A fitted model's guesses (not first-principles results):

amorphous Sc0.7Mg0.3O1.35 on monolayer MoTe2 by ML-r2SCAN with hybrid band edges (remark: a learned potential made the glass; this method failed a lab check) → electron barrier height 2.58 eV
Sn$_{x}$Ge$_{1-x}$O$_{2}$ (x = 0.6)–GaN interface by ML-r2SCAN with hybrid band edges (remark: a learned potential made the glass; this method failed a lab check) → electron barrier height -0.74 eV
CaMgO$_{2}$–4H-SiC interface by ML-r2SCAN with hybrid band edges (remark: a learned potential made the glass; this method failed a lab check) → electron barrier height -0.37 eV
amorphous BeZrO3 on Si by ML-r2SCAN with hybrid band edges (remark: a learned potential made the glass; this method failed a lab check) → electron barrier height 1.52 eV
amorphous B0.7Ca0.3O1.35 on monolayer WS2 by ML-r2SCAN with hybrid band edges (remark: a learned potential made the glass; this method failed a lab check) → electron barrier height 3.03 eV
Al$_{0.9}$Nb$_{0.1}$O$_{1.6}$–Si interface by ML-r2SCAN with hybrid band edges (remark: a learned potential made the glass; this method failed a lab check) → electron barrier height 1.20 eV
amorphous Al0.6Zr0.4O1.7 on Ge by ML-r2SCAN with hybrid band edges (remark: a learned potential made the glass; this method failed a lab check) → electron barrier height 2.62 eV
Nb$_{2}$O$_{5}$–InGaP$_{2}$ interface by ML-r2SCAN with hybrid band edges (remark: a learned potential made the glass; this method failed a lab check) → electron barrier height 0.59 eV
Ti$_{0.6}$Be$_{0.4}$O$_{1.37}$N$_{0.15}$–1L-WSe$_{2}$ interface by ML-r2SCAN with hybrid band edges (remark: a learned potential made the glass; this method failed a lab check) → electron barrier height 0.08 eV
Nb$_{0.8}$Mg$_{0.2}$O$_{1.6}$N$_{0.4}$–1L-MoS$_{2}$ interface by ML-r2SCAN with hybrid band edges (remark: a learned potential made the glass; this method failed a lab check) → electron barrier height 0.52 eV
Sr$_{0.6}$Ta$_{0.4}$O$_{1.6}$–SiGe$_{3}$ interface by ML-r2SCAN with hybrid band edges (remark: a learned potential made the glass; this method failed a lab check) → electron barrier height 2.12 eV
La$_{0.6}$As$_{0.4}$O$_{1.9}$–GaN interface by ML-r2SCAN with hybrid band edges (remark: a learned potential made the glass; this method failed a lab check) → electron barrier height 1.93 eV
Si$_{0.8}$Ge$_{0.2}$O$_{1.71}$P$_{0.19}$–4H-SiC interface by ML-r2SCAN with hybrid band edges (remark: a learned potential made the glass; this method failed a lab check) → electron barrier height 2.73 eV
Ti$_{x}$Si$_{1-x}$O$_{2}$ (x = 0.7)–SiGe interface by ML-r2SCAN with hybrid band edges (remark: a learned potential made the glass; this method failed a lab check) → electron barrier height 0.92 eV
Si$_{0.7}$Al$_{0.3}$O$_{1.85}$–4H-SiC interface by ML-r2SCAN with hybrid band edges (remark: a learned potential made the glass; this method failed a lab check) → electron barrier height 2.37 eV
Hf$_{x}$Ge$_{1-x}$O$_{2}$ (x = 0.7)–InGaAs$_{2}$ interface by ML-r2SCAN with hybrid band edges (remark: a learned potential made the glass; this method failed a lab check) → electron barrier height 2.67 eV
GeO$_{2}$–GaAs interface by ML-r2SCAN with hybrid band edges (remark: a learned potential made the glass; this method failed a lab check) → electron barrier height 0.90 eV
Dy$_{0.6}$Hf$_{0.4}$O$_{1.7}$–4H-SiC interface by ML-r2SCAN with hybrid band edges (remark: a learned potential made the glass; this method failed a lab check; 4f levels left out) → electron barrier height 0.30 eV
Sr$_{0.6}$Ta$_{0.4}$O$_{1.6}$–4H-SiC interface by ML-r2SCAN with hybrid band edges (remark: a learned potential made the glass; this method failed a lab check) → electron barrier height 0.02 eV
amorphous B2Ba2O5 on SiGe by ML-r2SCAN with hybrid band edges (remark: a learned potential made the glass; this method failed a lab check) → electron barrier height 2.14 eV
B$_{0.6}$Hf$_{0.4}$O$_{1.46}$N$_{0.16}$–GaN interface by ML-r2SCAN with hybrid band edges (remark: a learned potential made the glass; this method failed a lab check) → electron barrier height 2.86 eV
Ge$_{0.9}$Tm$_{0.1}$O$_{1.95}$–GaN interface by ML-r2SCAN with hybrid band edges (remark: a learned potential made the glass; this method failed a lab check; 4f levels left out) → electron barrier height 0.99 eV
Al$_{0.7}$Ni$_{0.3}$O$_{1.35}$–GaN interface by ML-r2SCAN with hybrid band edges (remark: a learned potential made the glass; this method failed a lab check) → electron barrier height 2.21 eV
Hf$_{x}$Ti$_{1-x}$S$_{2}$ (x = 0.6)–Si interface by ML-r2SCAN with hybrid band edges (remark: a learned potential made the glass; this method failed a lab check) → electron barrier height 0.65 eV
Sc$_{0.8}$N$_{0.2}$O$_{1.5}$–4H-SiC interface by ML-r2SCAN with hybrid band edges (remark: a learned potential made the glass; this method failed a lab check) → electron barrier height 0.38 eV
Ge$_{2}$Ta$_{2}$O$_{9}$–Si$_{3}$Ge interface by ML-r2SCAN with hybrid band edges (remark: a learned potential made the glass; this method failed a lab check) → electron barrier height 1.11 eV
Al$_{0.5}$Ni$_{0.5}$O$_{1.07}$N$_{0.12}$–GaN interface by ML-r2SCAN with hybrid band edges (remark: a learned potential made the glass; this method failed a lab check) → electron barrier height 1.74 eV
amorphous Ti0.9Er0.1O1.95 on monolayer MoSe2 by ML-r2SCAN with hybrid band edges (remark: a learned potential made the glass; this method failed a lab check; 4f levels left out) → electron barrier height 0.17 eV
Hf$_{x}$Zr$_{1-x}$O$_{2}$ (x = 0.6)–InP interface by ML-r2SCAN with hybrid band edges (remark: a learned potential made the glass; this method failed a lab check) → electron barrier height 2.39 eV
amorphous Tm0.6Nb0.4O1.9 on 4H-SiC by ML-r2SCAN with hybrid band edges (remark: a learned potential made the glass; this method failed a lab check; 4f levels left out) → electron barrier height -0.16 eV
Nb$_{0.8}$Zr$_{0.2}$O$_{1.46}$N$_{0.63}$–4H-SiC interface by ML-r2SCAN with hybrid band edges (remark: a learned potential made the glass; this method failed a lab check) → electron barrier height -0.79 eV
Mg$_{0.8}$Si$_{0.2}$O$_{1.2}$–SiGe interface by ML-r2SCAN with hybrid band edges (remark: a learned potential made the glass; this method failed a lab check) → electron barrier height 2.21 eV